Estimates for ideal, clean interfaces

Task: estimate the ML-predicted r2SCAN+rVV10 result for IrGe₄ (10-11) (P3₁21) on top of FePt (001) (P4/mmm).
Answer: interfacial work of separation 3.91 J/m²

Task: estimate the ML-predicted r2SCAN+rVV10 result for AlInP₂ (100) (P-4m2) [zincblende (110)] on top of Ca₃SiO (001) (Pnma).
Answer: interfacial work of separation 1.35 J/m²

Q: What does ML-predicted r2SCAN+rVV10 give for Ti₃InN (100) (Pm-3m) on top of SrMg (111) (Pm-3m)?
A: The interfacial work of separation is 1.85 J/m².

Task: estimate the ML-predicted r2SCAN+rVV10 result for Te₂SO₇ (110) (Pmn2₁) on top of RuSb₂ (010) (Pnnm).
Answer: interfacial work of separation 0.5 J/m²

Q: What does ML-predicted r2SCAN+rVV10 give for I4/mmm TiAl3(112) on P21/c MoO2(010)?
A: The interfacial work of separation is 2.75 J/m².

Task: estimate the ML-predicted r2SCAN+rVV10 result for Sc₂O₂S (0001) (P6₃/mmc) on top of 6H SiC (0001)B.
Answer: interfacial work of separation 1.46 J/m²

Task: estimate the ML-predicted r2SCAN+rVV10 result for the Mg (0001)–HfGeO₄ (001) interface (remark: this method failed a lab check: a work of adhesion's change between two substrates).
Answer: interfacial work of separation 1.34 J/m²

Q: What does ML-predicted r2SCAN+rVV10 give for P4/mmm CuAu(101) on P63/mmc Hf(0001)?
A: The interfacial work of separation is 3.98 J/m².